LiAgSnSeSO (space group P-1) was studied in ML-r2SCAN+rVV10 shifted to the HSE06 gap, where its optical birefringence at 589 nm equals 0.39.
Within ML-r2SCAN shifted to the HSE06 gap, Ti2Ga2TcSe5O4 (space group P21/c) is found to have an optical birefringence at 589 nm of 0.89.
KTb2Li3Se5 (space group Aem2) was studied in ML-r2SCAN+rVV10 shifted to the HSE06 gap, where its optical birefringence at 589 nm equals 0.099.
CoThCl6 (space group P2/c) was studied in ML-r2SCAN+U+rVV10 shifted to the HSE06 gap, where its optical birefringence at 589 nm equals 0.072.
SrGeIrO6 (space group P-31c) was studied in ML-r2SCAN shifted to the HSE06 gap, where its optical birefringence at 589 nm equals 1.00.
Within ML-r2SCAN+rVV10 shifted to the HSE06 gap, C16H18BrNO4 (space group P21) is found to have an optical birefringence at 589 nm of 0.171.
Within ML-r2SCAN+rVV10 shifted to the HSE06 gap, C2H4NaO5P (space group P-1) is found to have an optical birefringence at 589 nm of 0.128.
Cs2Ti(BrO3)6 (space group R-3) was studied in ML-r2SCAN shifted to the HSE06 gap, where its optical birefringence at 589 nm equals 0.0209.
Within ML-r2SCAN shifted to the HSE06 gap, Sr3UO2(SeO3)4 (space group C2/c) is found to have an optical birefringence at 589 nm of 0.090.
Within ML-r2SCAN shifted to the HSE06 gap + spin-orbit coupling, CaIn10O16 (space group R3m) is found to have an optical birefringence at 589 nm of 0.0160.
Within ML-r2SCAN shifted to the HSE06 gap, Hg3HfSe2Cl6 (space group P-3m1) is found to have an optical birefringence at 589 nm of 0.144.
Within ML-r2SCAN+U shifted to the HSE06 gap, CaLaCrWO6 (space group Pc) is found to have an optical birefringence at 589 nm of 0.229.
Within ML-r2SCAN+U shifted to the HSE06 gap, VGa2FeF11 (space group P21) is found to have an optical birefringence at 589 nm of 0.0188.
Ti4W6O25 (space group Cmc21) was studied in ML-r2SCAN+U shifted to the HSE06 gap, where its optical birefringence at 589 nm equals 0.38.
PbAs2S4 (space group C2) was studied in ML-r2SCAN+rVV10 shifted to the HSE06 gap, where its optical birefringence at 589 nm equals 0.36.
TlUH2Br8 (space group R3c) was studied in ML-r2SCAN+rVV10 shifted to the HSE06 gap, where its optical birefringence at 589 nm equals 0.058.
C5H15BO7P2 (space group P-1) was studied in ML-r2SCAN+rVV10 shifted to the HSE06 gap, where its optical birefringence at 589 nm equals 0.0244.
Within ML-r2SCAN+rVV10 shifted to the HSE06 gap, K2MgTiS4 (space group Fddd) is found to have an optical birefringence at 589 nm of 0.118.
Within ML-r2SCAN+U+rVV10 shifted to the HSE06 gap, CsTlMnCl4 (space group P21/m) is found to have an optical birefringence at 589 nm of 0.044.
TlInSiF6 (space group P3m1) was studied in ML-r2SCAN shifted to the HSE06 gap, where its optical birefringence at 589 nm equals 0.0212.
Within ML-r2SCAN+rVV10 shifted to the HSE06 gap, Si4H10Cl2N6O4Zn (space group P21/c) is found to have an optical birefringence at 589 nm of 0.031.
Within ML-r2SCAN+rVV10 shifted to the HSE06 gap, KBN2F6 (space group P21) is found to have an optical birefringence at 589 nm of 0.111.
Within ML-r2SCAN+rVV10 shifted to the HSE06 gap, Rb2KGdI6 (space group P-1) is found to have an optical birefringence at 589 nm of 0.0089.
La2RbScSe5 (space group Cmc21) was studied in ML-r2SCAN+rVV10 shifted to the HSE06 gap, where its optical birefringence at 589 nm equals 0.124.